Neural-network predictions for real and hypothetical materials (not calculations).

According to ML-DFT (r2SCAN), the (10-11) surface of Be2ZnS3 [P63mc] has a valence band maximum below the vacuum level of 6.5 eV.
At the ML-DFT (r2SCAN) level, Sn3ZnAg4Sr2 [P-4m2, #115] shows a plasma energy ħω_p of 4.8 eV.
According to ML-DFT (r2SCAN), Au5Cu4 [I4/mmm, #139] has a plasma energy ħω_p of 7.7 eV.
At the ML-r2SCAN+rVV10 level, CdCaSi [F-43m, #216] shows a rigidity modulus of 32 GPa.
According to ML-r2SCAN+rVV10, 2L-PbSb2S4 (remark: this method failed a lab check) has an ideal work of separation of 0.29 J/m^2.
According to ML-DFT (r2SCAN), the Lu3Cu/SiO2 interface (remark: a learned potential made the glass) has an ideal work of separation with unrelaxed surfaces of 3.4 J/m^2.
According to ML-r2SCAN and r2SCAN+rVV10, YRb6SbSe6S4 [Pm, #6] has an electronic part of the relative permittivity (ε_el) of 4.2.
According to ML-hybrid DFT (HSE06), SrAgSbO4 [Pnma] has a predicted band gap of 2.3 eV.
According to ML-DFT (r2SCAN), TiZr2Ba3As2O14 [P-1, #2] has a B_0 of 92 GPa.
At the ML-r2SCAN+rVV10 with HSE06 band edges level, Pb(001) on spinel-structured ZnGa2O4(001) shows a Φ_Bn of 0.7 eV.
At the ML-r2SCAN+rVV10 with HSE06 band edges level, orthorhombic MoO3(100) on chalcopyrite AgGaTe2(103) shows a VBM of MoO3 relative to AgGaTe2 of -2.9 eV.
At the ML-r2SCAN+rVV10 level, monolayer InSe on Re(10-10) shows a work of separation without relaxation of 4.0 J/m^2.
According to ML-hybrid DFT (HSE06), Fr3AsP2O3F12 [C2/m, #12] has a predicted band gap of 6.7 eV.
According to ML-r2SCAN+rVV10, Cmm2 V2MoO8(010) on P-3m1 BaMg2P2(0001) (remark: this method failed a lab check) has a work of separation W_sep of 1.6 J/m^2.
At the ML-DFT (r2SCAN) level, LaIr2 on AlGaN2(000-1) shows an interface energy per unit area of 1.5 J/m^2.
According to ML-DFT (r2SCAN), VSr2N3 [C2/c, #15] has a ΔE_f of -1.3 eV atom⁻¹.
According to ML-DFT (r2SCAN), PtNiY(20-21) [P63/mmc, #194] has a surface energy γ of 1.4 J/m^2.
According to ML-r2SCAN+rVV10, La3Se2Ag [Immm, #71] has a ΔE_f of -1.6 eV atom⁻¹.
At the ML-r2SCAN+rVV10 level, Sr(111) on zircon-structured YVO4(110) (remark: this method failed a lab check) shows a work of separation W_sep of 1.3 J/m^2.
According to ML-G0W0 with spin-orbit coupling, Be2CaS3 [Cmcm, #63] has a predicted band gap of 4.2 eV.
At the ML-r2SCAN+rVV10 level, Pb(001) on Hf-ended SrHfO3(101) (orthorhombic perovskite structure) (remark: this method failed a lab check) shows a work of separation W_sep of 0.6 J/m^2.
According to ML-DFT (r2SCAN), RuIrNi2Sc11 [R-3m, #166] has a plasma energy ħω_p of 1.9 eV.
According to ML-r2SCAN+rVV10, (Hf0.46Ti0.43Zr0.11)O2 glass (remark: a learned potential made the glass) has an E of 137 GPa.
According to ML-r2SCAN+U, HgMnF4 [P21] has a predicted band gap of 0.9 eV.